According to ML-r2SCAN meta-GGA, Zr2Fe2Co2GaAl (P-4m2) has a ħω_p of 2.6 eV.
According to ML-r2SCAN meta-GGA, BaSc2CoGe (barium scandium cobalt germanide) (P4/nmm) has a ħω_p of 2.2 eV.